Neural-network predictions for possibly hypothetical materials

ML-DD-RSH-CAM run on GeSi2O6 in C2/c, Al on Ge's site (remark: further charges may be stable) finished: (0/-1) acceptor level above the valence band = 3.65 eV
ML-hybrid DFT (HSE06) run on InLa3O6 in Cmc21, Mg-on-In substitution (remark: further charges may be stable) finished: (0/-1) acceptor level above the valence band = 0.86 eV
ML-DD-RSH-CAM run on Ga5Sb3S3 in Pmm2, Sb on S's site (remark: further charges may be stable) finished: (0/-1) acceptor level above the valence band = 0.29 eV
ML-r2SCAN with HSE06 band edges run on NbLaCa2O6 in Pc, W-on-Nb substitution (remark: further charges may be stable) finished: (0/-1) acceptor level above the valence band = 4.49 eV